# Estimates from a network trained on simulations for possibly hypothetical materials (not calculations)

Sr2AgAu3Sb4 (P-4m2) / ML-r²SCAN+rVV10 / best-axis ρλ 19 ×10⁻¹⁶ Ω m²
HfAl<sub>5</sub>Co<sub>5</sub> (C2/m) / ML-r²SCAN / best-axis ρλ 18 ×10⁻¹⁶ Ω m²
AlNiSb<sub>2</sub>AsPd (Cmmm) / ML-r²SCAN / best-axis ρλ 16 ×10⁻¹⁶ Ω m²
Sr3Zn20Ge15Pt2 (R3m) / ML-r²SCAN / best-axis ρλ 26 ×10⁻¹⁶ Ω m²
Zr<sub>16</sub>IrAl<sub>12</sub> (Cm) / ML-r²SCAN / best-axis ρλ 24 ×10⁻¹⁶ Ω m²
Nb<sub>3</sub>Cr<sub>3</sub>Co<sub>6</sub>Sn<sub>3</sub>Ir<sub>2</sub> (P1) / ML-r²SCAN / best-axis ρλ 36 ×10⁻¹⁶ Ω m²
Ti<sub>2</sub>Pd<sub>2</sub>Pt<sub>5</sub> (C2/m) / ML-r²SCAN / best-axis ρλ 14 ×10⁻¹⁶ Ω m²
LaAgHf2Si (Imm2) / ML-r²SCAN / best-axis ρλ 14 ×10⁻¹⁶ Ω m²
Ti3Pt2N2 (R-3m) / ML-r²SCAN / best-axis ρλ 10 ×10⁻¹⁶ Ω m²
La8CoPtRh2 (Cmmm) / ML-r²SCAN / best-axis ρλ 22 ×10⁻¹⁶ Ω m²
MgHfTa (Cmme) / ML-r²SCAN / best-axis ρλ 8 ×10⁻¹⁶ Ω m²
Ta<sub>8</sub>Nb<sub>4</sub>Al<sub>3</sub>Te<sub>15</sub> (P312) / ML-r²SCAN / best-axis ρλ 42 ×10⁻¹⁶ Ω m²
CaBC<sub>5</sub> (Amm2) / ML-r²SCAN / best-axis ρλ 12 ×10⁻¹⁶ Ω m²
Ni<sub>3</sub>Pd<sub>2</sub>Rh (P-1) / ML-r²SCAN / best-axis ρλ 8 ×10⁻¹⁶ Ω m²
Nb<sub>5</sub>FeSiNi<sub>4</sub>Ir<sub>5</sub> (I-4) / ML-r²SCAN / best-axis ρλ 19 ×10⁻¹⁶ Ω m²
NaCaMg<sub>2</sub>Cu<sub>11</sub> (R-3m) / ML-r²SCAN / best-axis ρλ 10 ×10⁻¹⁶ Ω m²
ScIn3Bi3 (P21/m) / ML-r²SCAN+rVV10 / best-axis ρλ 17 ×10⁻¹⁶ Ω m²
Y<sub>4</sub>Bi<sub>2</sub>AsSe (P2/m) / ML-r²SCAN+rVV10 / best-axis ρλ 27 ×10⁻¹⁶ Ω m²
Sr<sub>8</sub>Co<sub>2</sub>Br (P-6m2) / ML-r²SCAN / best-axis ρλ 55 ×10⁻¹⁶ Ω m²
Ti<sub>6</sub>Mn<sub>3</sub>Te<sub>12</sub>Pd<sub>6</sub>Pt<sub>5</sub> (R3m) / ML-r²SCAN / best-axis ρλ 60 ×10⁻¹⁶ Ω m²
hexagonal IrNiPd3 (P63mc) / ML-r²SCAN / best-axis ρλ 6.5 ×10⁻¹⁶ Ω m²
Co3PtH2 (R-3m) / ML-r²SCAN / best-axis ρλ 10 ×10⁻¹⁶ Ω m²
Mg<sub>3</sub>RhIr<sub>2</sub>Ga<sub>3</sub> (P-62m) / ML-r²SCAN / best-axis ρλ 12 ×10⁻¹⁶ Ω m²
Sr3TbZn12Ga8Pt2 (R-3m) / ML-r²SCAN / best-axis ρλ 18 ×10⁻¹⁶ Ω m²
ZrAg<sub>9</sub> (C2/m) / ML-r²SCAN / best-axis ρλ 15 ×10⁻¹⁶ Ω m²
Mg<sub>8</sub>Au<sub>2</sub>In (Imm2) / ML-r²SCAN / best-axis ρλ 13 ×10⁻¹⁶ Ω m²
Ba3Sn2Zn2 (Immm) / ML-r²SCAN / best-axis ρλ 30 ×10⁻¹⁶ Ω m²
CaLa<sub>2</sub>Cu<sub>12</sub>Ge (Pmm2) / ML-r²SCAN / best-axis ρλ 13 ×10⁻¹⁶ Ω m²
LaFe<sub>2</sub>Ga (Pmma) / ML-r²SCAN / best-axis ρλ 16 ×10⁻¹⁶ Ω m²
Ag3Pb2GeS6 (C2/m) / ML-r²SCAN+rVV10 / best-axis ρλ 27 ×10⁻¹⁶ Ω m²
CeCrOSe<sub>2</sub> (C2/m) / ML-r²SCAN / best-axis ρλ 89 ×10⁻¹⁶ Ω m²
La<sub>4</sub>In<sub>2</sub>S (P2<sub>1</sub>) / ML-r²SCAN / best-axis ρλ 46 ×10⁻¹⁶ Ω m²